A fitted model's guesses for known or invented materials (not first-principles results).

ML-r²SCAN+rVV10 with HSE06 band edges gives a tetragonal MgF₂(110)/orthorhombic CuSbS₂(001) heterostructure an E_v(film) - E_v(substrate) of -5.61 eV.
ML-r²SCAN+rVV10 with HSE06 band edges gives a cubic PbF₂(111)/rhombohedral YOF(0001) heterostructure an E_v(film) - E_v(substrate) of -0.31 eV.
ML-r²SCAN+rVV10 with HSE06 band edges gives an orthorhombic Rb₂P₃(111)/hexagonal GaN(101̄0) heterostructure an E_v(film) - E_v(substrate) of 1.82 eV.
ML-r²SCAN+rVV10 with HSE06 band edges gives a cubic Ge(111)/hexagonal SrIn₂P₂(0001) heterostructure, coincidence cell 2 an E_v(film) - E_v(substrate) of 0.14 eV.
ML-r²SCAN+rVV10 with HSE06 band edges gives I4/mcm RbN3(100) on I41/amd TiO2(101) an E_v(film) - E_v(substrate) of 1.03 eV.
ML-r²SCAN+rVV10 with HSE06 band edges gives a cubic GaP(111)B/orthorhombic LaGaO₃(100) heterostructure an E_v(film) - E_v(substrate) of 3.02 eV.
ML-r²SCAN+rVV10 with HSE06 band edges gives a palmierite-type Sr₃V₂O₈(0001)/hexagonal InN(101̄0) heterostructure an E_v(film) - E_v(substrate) of -2.37 eV.
ML-r²SCAN+rVV10 with HSE06 band edges gives I4/mcm TlInSe2(211) on Pnma MoO3(100) an E_v(film) - E_v(substrate) of 3.08 eV.
ML-r²SCAN+rVV10 with HSE06 band edges predicts that a tetragonal LuVO₄(100)/hexagonal MoTe₂(0001) heterostructure, coincidence cell 2 has an E_v(film) - E_v(substrate) of -3.46 eV.
ML-r²SCAN+rVV10 with HSE06 band edges gives a trigonal SrMg₂Sb₂(0001)/cubic Ge(110) heterostructure an E_v(film) - E_v(substrate) of -0.51 eV.
ML-r²SCAN+rVV10 with HSE06 band edges predicts that a tetragonal SnO₂(100)/trigonal La₂O₂S(011̄1) heterostructure has an E_v(film) - E_v(substrate) of -1.92 eV.
ML-r²SCAN+rVV10 with HSE06 band edges predicts that a trigonal Si₃N₄(101̄0)/tetragonal CuBSe₂(101) heterostructure has an E_v(film) - E_v(substrate) of -1.62 eV.
ML-r²SCAN+rVV10 with HSE06 band edges gives a cubic Rb₃AuO(110)/tetragonal ThOTe(001) heterostructure an E_v(film) - E_v(substrate) of 0.45 eV.
ML-r²SCAN+rVV10 with HSE06 band edges gives an orthorhombic LaScO₃(100)/cubic SrS(100) heterostructure an E_v(film) - E_v(substrate) of -1.37 eV.
ML-r²SCAN+rVV10 with HSE06 band edges predicts that a trigonal MgCl₂(0001)/rhombohedral La₄Ti₃O₁₂(0001) heterostructure has an E_v(film) - E_v(substrate) of -2.91 eV.
ML-r²SCAN+rVV10 with HSE06 band edges predicts that a tetragonal Y₂Ge₂O₇(100)/cubic Si(100) heterostructure, coincidence cell 2 has an E_v(film) - E_v(substrate) of -4.11 eV.